All results below come from a machine-learned surrogate that estimates what the named method would give; none is a calculation or measurement. Some random noise has been added.

Turning to the Bi (arsenic type)/Ge(001) heterointerface hosting a single P atom replacing Ge (remark: an idealized interface), the ML-DFT (r2SCAN) interfacial segregation energy (energy at the preferred interface site, taking the semiconductor interior as zero) amounts to -0.7 eV.
The ML-hybrid DFT (HSE06) number for the binding energy Eb (positive = bound) for neutral defects of a complex of the Fe interstitial and a S substitutional on Si (Feᵢ–S_Si) in zinc-blende Si₀.₅Ge₀.₅ (ordered alloy structure) is 0.89 eV.
Using ML-r2SCAN+rVV10, we find that the relaxed separation work (lower of the values for leaving the impurity on the film or on the substrate) for Fe(110)/NiGe(210) (MnP structure) with 4.0e14 O atoms per square centimetre between film and substrate (remark: this method has passed no lab check, and failed one on pairs that react) is 1.92 J/m2.
The ML-DFT (r2SCAN) interfacial dopant segregation energy for Mg at a site normally held by Si at an interface site in the Re/Si(110) stack (remark: an idealized interface) is -3.35 eV.
The ML-DFT (r2SCAN) result for the bulk-to-interface transfer energy (dopant energy at the best interface site minus that in the semiconductor) of interstitial S placed at the Ir2Si-on-SiGe(110) interface (remark: an idealized interface) is -2.2 eV.
This section concerns an overlayer of Pd(001) on TiN(001) (rock salt structure) with 4.2 atoms of B per square nanometre at the buried interface (remark: not checked against measurements), whose relaxed work of adhesion in ML-DFT (r2SCAN) is 1.45 J/m2.
With exchange and correlation described by ML-hybrid DFT (HSE06), the complex binding energy (> 0 is attractive) for neutral defects for interstitial Co next to interstitial Mn in zinc-blende InP (F-43m) is 1.75 eV.
According to ML-hybrid DFT (HSE06), the binding energy (positive if they attract) (between neutral defects) for a complex of a substitutional zinc impurity at the boron site and a substitutional indium impurity at the boron site in h-BN (#194) equals 0.8 eV.
